Output of a DFT surrogate for real and hypothetical materials (not simulated directly)

We ran ML-r2SCAN on the Ca₃Ir(CN)₃(10-10) surface in #176 (from the bulk band edges) and found that its ionization potential is 3.05 eV.

When the (001) surface of Ca3CrP3 in Cmcm (from the bulk band edges) is calculated with ML-HSE06, the ionization potential is 4.01 eV.

When the Sr₈U₃Mn₄TeO₂₄(1 2 1) surface in #87 (from the bulk band edges) is calculated with ML-r2SCAN+U, the ionization potential is 5.34 eV.

We ran ML-HSE06 on the BaLaTi₂O₅N(0 1 1) surface in #74 (from the bulk band edges) and found that its ionization potential is 5.07 eV.